Estimated by a model fitted to DFT

monoclinic gallia, (Ni_{i}–Si_{Ga}) defect complex | surrogate hybrid DFT (HSE06) | binding energy (positive if they attract) (Si_Ga(+1) + Ni_i(0) → Si_Ga–Ni_i(+1)): 0.02 eV
CuAu-I ordered InGaAs2 (P-4m2), (Ta_{Ga}–Cl_{As}) defect complex, ordered mixed crystal | ML-estimated hybrid DFT (HSE06) (remark: shallow levels aren't counted) | transition level above valence band (+2/+1): 0.47 eV
hafnium dioxide (HfO2) (Pca21), (Lu_{Hf}–F_{O}) defect complex | ML-hybrid DFT (HSE06) | binding energy (positive if they attract) (Fermi level at the host's own trapped hole's level): 0.11 eV
gallium(III) arsenide (GaAs), (C_{i}–Mg_{Ga}) defect complex | ML-hybrid DFT (HSE06) (remark: shallow levels aren't counted) | transition level above valence band (+1/0): 0.38 eV
BN (F-43m), La on B's site next to Sn on B's site | ML-estimated hybrid DFT (HSE06) | binding energy (positive if they attract) (Fermi level at the conduction band's bottom): 0.68 eV
tetragonal stannous oxide, Br diffusing interstitially, q = -1 | surrogate DFT (r2SCAN) | migration barrier: 0.23 eV
beta-silicon nitride (P63/m), (Fe_{i}–Zr_{Si}) defect complex | estimated hybrid DFT (HSE06) | binding energy (positive if they attract) (between neutral defects): 0.66 eV
corundum aluminium oxide, Co diffusing interstitially, q = +2 | ML-estimated DFT (r2SCAN) | migration barrier: 3.2 eV
aluminum nitride (AlN), (N_{i}–Fe_{Al}) defect complex | surrogate hybrid DFT (HSE06) | binding energy (positive if they attract) (Fe_Al(0) + N_i(0) → Fe_Al–N_i(0)): 1.14 eV
cubic yttrium(III) oxide, (Zn_{Y}–Mg_{Y}) defect complex | estimated hybrid DFT (HSE06) | binding energy (positive if they attract) (Mg_Y(0) + Zn_Y(0) → Mg_Y–Zn_Y(0)): 0.95 eV
fluorite-type calcium fluoride, K diffusing interstitially, q = +1 | ML-estimated hybrid DFT (HSE06) | migration barrier: 1.98 eV
SnO2 (P42/mnm), Co migration by the interstitial mechanism, rutile, charge 0 | ML-estimated DFT (r2SCAN) | migration barrier: 0.31 eV
hexagonal La2O3 (P-3m1), Ba on La's site next to Ba on La's site | ML-hybrid DFT (HSE06) | binding energy (positive if they attract) (Ba_La(0) + Ba_La(0) → Ba_La–Ba_La(0)): 0.55 eV
4H-silicon carbide, (Mn_{i}–H_{i}) defect complex | ML-estimated hybrid DFT (HSE06) | binding energy (positive if they attract) (between neutral defects): 2.53 eV
gallium(III) nitride (GaN), (O_{i}–N_{i}) defect complex | estimated hybrid DFT (HSE06) | binding energy (positive if they attract) (N_i(+1) + O_i(+1) → N_i–O_i(+2)): 1.42 eV
germanium (Ge), (O_{i}–O_{i}) defect complex | ML-estimated hybrid DFT (HSE06) | binding energy (positive if they attract) (O_i(0) + O_i(0) → O_i–O_i(0)): 0.6 eV
α-quartz SiO2 (P3221), vacancy of Si next to interstitial N | ML-predicted hybrid DFT (HSE06) | binding energy (positive if they attract) (v_Si(0) + N_i(+1) → v_Si–N_i(+1)): 4.17 eV
monoclinic zirconium oxide (P21/c), (K_{i}–Sr_{Zr}) defect complex | ML-hybrid DFT (HSE06) | binding energy (positive if they attract) (Sr_Zr(-2) + K_i(+1) → Sr_Zr–K_i(-1)): 0.65 eV
HfZrO4 (Pc), Ge on Zr's site next to interstitial Na, an ordered alloy | estimated hybrid DFT (HSE06) (remark: shallow levels aren't counted) | transition level above valence band (+1/-1): 4.01 eV
tungstenite (tungsten disulphide) (P63/mmc), (Li_{i}–Cu_{i}) defect complex | ML-estimated hybrid DFT (HSE06) (remark: shallow levels aren't counted) | transition level above valence band (+1/0): 0.83 eV
hafnium orthosilicate (HfSiO4) (I41/amd), (Cu_{i}–Sr_{Hf}) defect complex | ML-hybrid DFT (HSE06) | binding energy (positive if they attract) (Fermi level at mid-gap): 1.15 eV
sinoite (disilicon dinitride oxide), (Fe_{i}–F_{N}) defect complex | ML-predicted hybrid DFT (HSE06) (remark: shallow levels aren't counted) | transition level above valence band (+3/+2): 1.31 eV
cubic diamond (carbon), (Li_{i}–V_{C}) defect complex | estimated hybrid DFT (HSE06) | binding energy (positive if they attract) (v_C(-2) + Li_i(0) → v_C–Li_i(-2)): 6.71 eV
rutile germanium oxide, (Si_{O}–Mg_{Ge}) defect complex | ML-hybrid DFT (HSE06) | binding energy (positive if they attract) (Fermi level at mid-gap): 3.63 eV
cadmium telluride (CdTe), (B_{Cd}–Ag_{Cd}) defect complex | estimated hybrid DFT (HSE06) | binding energy (positive if they attract) (Ag_Cd(-1) + B_Cd(+1) → Ag_Cd–B_Cd(0)): 0.36 eV
2H-tungsten diselenide (P63/mmc), (Na_{i}–Ga_{W}) defect complex | ML-hybrid DFT (HSE06) | binding energy (positive if they attract) (Fermi level at the conduction band's bottom): 1.2 eV
zinc-blende ZnS (F-43m), Ca on Zn's site next to interstitial N | estimated hybrid DFT (HSE06) (remark: shallow levels aren't counted) | transition level above valence band (0/-1): 1.43 eV
zincblende SiGe, vanadium at the Ge position paired with Sb at the Si position, ordered mixed crystal | ML-estimated hybrid DFT (HSE06) | binding energy (positive if they attract) (Sb_Si(+1) + vanadium_Ge(-1) → Sb_Si–vanadium_Ge(0)): 0.82 eV
fluorite cerium(IV) oxide, (Sn_{Ce}–Ca_{Ce}) defect complex | estimated hybrid DFT (HSE06) | binding energy (positive if they attract) (Ca_Ce(-2) + Sn_Ce(0) → Ca_Ce–Sn_Ce(-2)): 0.25 eV
wurtzite BeO (P63mc), Cl on O's site next to interstitial vanadium (V, which isn't a vacancy) | ML-predicted hybrid DFT (HSE06) | binding energy (positive if they attract) (Cl_O(+1) + vanadium_i(+3) → Cl_O–vanadium_i(+4)): -1.83 eV
wurtzite ZnO (P63mc), S on O's site next to Sn on Zn's site | ML-estimated hybrid DFT (HSE06) (remark: shallow levels aren't counted) | transition level above valence band (+2/+1): 2.37 eV
zinc telluride (ZnTe), vacancy-assisted diffusion of substitutional Fe on Zn sites, q = -2 | ML-estimated hybrid DFT (HSE06) | migration barrier: 1.37 eV